Approximate values from a learned model for possibly hypothetical materials:

| Crystal | Symmetry | Theory | 11 component of the elastic stiffness tensor in Voigt notation [GPa] |
|---|---|---|---|
| Ti2CoSi2 | P4/mbm | ML-r2SCAN | 312 |